These calculated values have been blurred a little, so none is exact

Crystal	Case	Theory	Defect-pair binding energy for B_Si(-1) + Hf_Si(0) → B_Si–Hf_Si(-1) [eV]
α-quartz SiO2	one B atom in place of a host Si atom and Hf on the Si sublattice side by side	approximate HSE06	-0.02